ML-r2SCAN with HSE06 band edges predicts that Tm substituting for Pb in Zn2PbO4 (P4_122) (optimal growth conditions for forming the defect) (remark: further charges may be stable) has a formation energy for EF in the middle of the band gap of 1.89 eV.
an ML model of the study of a defect (r2SCAN+rVV10, against HSE06's band edges) predicts that interstitial H in Ag2HgGeTe2Se2 (C2) (remark: further charges may be stable) has a formation energy of the defect with the Fermi level at mid-gap, under growth conditions that favour it of 1.14 eV.
ML-r2SCAN with HSE06 band edges gives a scandium interstitial (Sc_{i}) in orthorhombic scandium orthotantalate (ScTaO4) (Pnc2) (in the growth regime where the defect forms most readily) (remark: further charges may be stable) a formation energy for EF in the middle of the band gap of -1.00 eV.
ML-r2SCAN with HSE06 band edges gives hydrogen at an interstitial site (H_{i}) in monoclinic MgSrB2O5 (P2_1/c) (in the growth regime where the defect forms most readily) (remark: further charges may be stable) a formation energy for EF in the middle of the band gap of 1.54 eV.
an ML model of the study of a defect (r2SCAN, against HSE06's band edges) predicts that hydrogen at an interstitial site (H_{i}) in orthorhombic MgSrK2Sb2 (Pmc2_1) (remark: further charges may be stable) has a formation energy of the defect with the Fermi level at mid-gap, under growth conditions that favour it of 1.09 eV.
ML-r2SCAN with HSE06 band edges gives F vacancy in Ca3Mg2Ni5F30 (R-3m) (in the growth that favours it most) (remark: further charges may be stable) a formation energy for EF in the middle of the band gap of 0.77 eV.
ML-r2SCAN with HSE06 band edges predicts that Li on Sr's site in SrCa5O6 (C2/m) (in the growth that favours it most) (remark: further charges may be stable) has a formation energy for EF in the middle of the band gap of -0.25 eV.
ML-r2SCAN with HSE06 band edges predicts that chlorine at an interstitial site (Cl_{i}) in monoclinic Ga4GeO8 (C2/m) (in the growth regime where the defect forms most readily) (remark: further charges may be stable) has a formation energy for EF in the middle of the band gap of 3.72 eV.
ML-r2SCAN+rVV10 with HSE06 band edges predicts that S vacancy in CsSmSnS4 (P212121) (in the growth that favours it most) (remark: further charges may be stable) has a formation energy for EF in the middle of the band gap of 1.08 eV.
ML-r2SCAN+rVV10 with HSE06 band edges gives a hafnium atom occupying an indium lattice site (HfIn) in tetragonal AlInAg2Te4 (I-4) (in the growth regime where the defect forms most readily) (remark: further charges may be stable) a formation energy for EF in the middle of the band gap of 1.30 eV.
ML-r2SCAN with HSE06 band edges predicts that In on Mg's site in Li2MgCl4 (Cmmm) (in the growth that favours it most) (remark: further charges may be stable) has a formation energy for EF in the middle of the band gap of 0.35 eV.
an ML model of the study of a defect (r2SCAN, against HSE06's band edges) predicts that a fluorine atom occupying an oxygen lattice site (FO) in cubic SnCa3O (Pm-3m) (remark: further charges may be stable) has a formation energy of the defect with the Fermi level at mid-gap, under growth conditions that favour it of 0.30 eV.
an ML model of the study of a defect (r2SCAN+rVV10, against HSE06's band edges) predicts that hydrogen at an interstitial site (H_{i}) in triclinic Al2Si4O11 (P-1) (remark: further charges may be stable) has a formation energy of the defect with the Fermi level at mid-gap, under growth conditions that favour it of 1.23 eV.
ML-r2SCAN+rVV10 with HSE06 band edges predicts that a gadolinium atom occupying a mercury lattice site (GdHg) in orthorhombic Hg2MgS3 (Imm2) (in the growth regime where the defect forms most readily) (remark: further charges may be stable) has a formation energy for EF in the middle of the band gap of 0.49 eV.
ML-r2SCAN+rVV10 with HSE06 band edges predicts that a silicon atom occupying an antimony lattice site (SiSb) in orthorhombic AuNa2Sb (Cmcm) (in the growth regime where the defect forms most readily) (remark: further charges may be stable) has a formation energy for EF in the middle of the band gap of 0.92 eV.
ML-r2SCAN with HSE06 band edges predicts that a titanium atom occupying a niobium lattice site (TiNb) in orthorhombic scandium orthoniobate (ScNbO4) (Pnc2) (in the growth regime where the defect forms most readily) (remark: further charges may be stable) has a formation energy for EF in the middle of the band gap of -0.20 eV.
ML-r2SCAN with HSE06 band edges gives a nitrogen atom occupying an oxygen lattice site (NO) in monoclinic strontium molybdate(VI) (SrMoO4) (P2_1/c) (in the growth regime where the defect forms most readily) (remark: further charges may be stable) a formation energy for EF in the middle of the band gap of 2.46 eV.
ML-r2SCAN with HSE06 band edges gives a chlorine atom occupying an oxygen lattice site (ClO) in orthorhombic Ti2ZrPb3O9 (Pmm2) (in the growth regime where the defect forms most readily) (remark: further charges may be stable) a formation energy for EF in the middle of the band gap of 1.35 eV.
ML-r2SCAN+rVV10 with HSE06 band edges predicts that an iron atom occupying a cobalt lattice site (FeCo) in tetragonal Co5Nb4Sb5 (I-4) (in the growth regime where the defect forms most readily) (remark: further charges may be stable) has a formation energy for EF in the middle of the band gap of 0.42 eV.
ML-r2SCAN with HSE06 band edges gives a zinc-on-lithium antisite defect (ZnLi) in monoclinic lithium zinc orthophosphate (LiZnPO4) (P2_1/c) (in the growth regime where the defect forms most readily) (remark: further charges may be stable) a formation energy for EF in the middle of the band gap of -0.12 eV.
ML-r2SCAN with HSE06 band edges gives Ta on Be's site in BeTaO3F (P-1) (in the growth that favours it most) (remark: further charges may be stable) a formation energy for EF in the middle of the band gap of -0.95 eV.
ML-r2SCAN+rVV10 with HSE06 band edges gives a vacancy on the antimony sublattice (VSb) in orthorhombic Br2SbAs (Aem2) (in the growth regime where the defect forms most readily) (remark: further charges may be stable) a formation energy for EF in the middle of the band gap of 1.05 eV.
ML-r2SCAN with HSE06 band edges predicts that a nitrogen atom occupying a selenium lattice site (NSe) in orthorhombic AgYSe2 (P2_12_12_1) (in the growth regime where the defect forms most readily) (remark: further charges may be stable) has a formation energy for EF in the middle of the band gap of 1.99 eV.
ML-r2SCAN with HSE06 band edges predicts that a strontium atom occupying a silver lattice site (SrAg) in monoclinic Ag3RbS2 (C2/m) (in the growth regime where the defect forms most readily) (remark: further charges may be stable) has a formation energy for EF in the middle of the band gap of 1.11 eV.
ML-r2SCAN with HSE06 band edges predicts that a magnesium atom occupying a copper lattice site (MgCu) in triclinic Ti5Cu2O11 (P-1) (in the growth regime where the defect forms most readily) (remark: further charges may be stable) has a formation energy for EF in the middle of the band gap of 0.83 eV.
an ML model of the study of a defect (r2SCAN, against HSE06's band edges) predicts that interstitial H in Ba3La4O9 (R3) (remark: further charges may be stable) has a formation energy of the defect with the Fermi level at mid-gap, under growth conditions that favour it of 0.32 eV.
ML-r2SCAN+rVV10 with HSE06 band edges predicts that Li on Hg's site in MgHg3Te4 (P-43m) (in the growth that favours it most) (remark: further charges may be stable) has a formation energy for EF in the middle of the band gap of 0.34 eV.
an ML model of the study of a defect (r2SCAN, against HSE06's band edges) gives Er on In's site in InAl3N4 (Cm) (remark: further charges may be stable) a formation energy of the defect with the Fermi level at mid-gap, under growth conditions that favour it of 1.13 eV.
an ML model of the study of a defect (r2SCAN, against HSE06's band edges, with one trapped carrier's self-interaction removed) gives an aluminum atom occupying a zirconium lattice site (AlZr) in tetragonal ZrBa2O4 (I4/mmm) (remark: further charges may be stable) a formation energy of the defect with the Fermi level at mid-gap, under growth conditions that favour it of 0.08 eV.
ML-r2SCAN with HSE06 band edges gives a chlorine atom occupying an oxygen lattice site (ClO) in triclinic RbZn2HP2O8 (P-1) (in the growth regime where the defect forms most readily) (remark: further charges may be stable) a formation energy for EF in the middle of the band gap of 2.05 eV.
ML-r2SCAN with HSE06 band edges gives a copper atom occupying a silicon lattice site (CuSi) in triclinic HfNa2Si2O7 (P-1) (in the growth regime where the defect forms most readily) (remark: further charges may be stable) a formation energy for EF in the middle of the band gap of 1.59 eV.
ML-r2SCAN with HSE06 band edges gives a zinc atom occupying a gallium lattice site (ZnGa) in monoclinic Al2GaCu3Se6 (C2) (in the growth regime where the defect forms most readily) (remark: further charges may be stable) a formation energy for EF in the middle of the band gap of -0.18 eV.